# ML estimates for known or invented materials (not calculations)

LiSc4Cr7BO18 (space group No. 4)
functional: ML-r2SCAN meta-GGA
E_form: -2.86 eV/atom

Li2Mg6Sc2ZnCu2 (space group No. 5)
functional: ML-r2SCAN meta-GGA
G: 29.1 GPa